Estimates, from a fitted model

The ML-estimated dielectric constant exhibited by Sr2LuTaO6 is 22.7.
The ML-estimated Debye temperature exhibited by AlSbTe is 217 K.
The ML-estimated forbidden gap exhibited by the ytterbium yttrium cadmium sulfide Yb3Y3CdS10 is 2.43 eV.
The ML-estimated hardness exhibited by Ag12Si7 is 414 HV.
The ML-estimated coefficient of thermal conductivity exhibited by the cobalt iron sulfide CoFeS is 0.0230 W/(cm K).
The ML-estimated forbidden gap exhibited by Ba0.55Zn0.45Se is 2.84 eV.
The ML-estimated Poisson's ratio exhibited by InSn intermetallic is 0.40.
The ML-estimated forbidden gap exhibited by Cu0.3Ag1.7ZnSnS4 is 1.72 eV.
The ML-estimated volume resistivity exhibited by the zirconium niobium indium carbide ZrNbInC is 55 μΩ cm.
The ML-estimated dielectric constant exhibited by Ca0.84Cu0.16CO3 is 8.1.
The ML-estimated forbidden gap exhibited by the europium gallium selenide Eu2GaSe4 is 2.41 eV.
The ML-estimated c lattice parameter exhibited by P4/nmm AlF2.82Ba0.18 is 27.22 Å.
The ML-estimated forbidden gap exhibited by FeCl3O9 is 3.60 eV.
The ML-estimated Debye temperature exhibited by the chromium scandium sulfide Cr2ScS is 484 K.
The ML-estimated formation enthalpy exhibited by La3In11 intermetallic is -0.52 eV/atom.
The ML-estimated modulus of elasticity exhibited by the hafnium zirconium boride Hf0.58Zr0.42B2 is 562 GPa.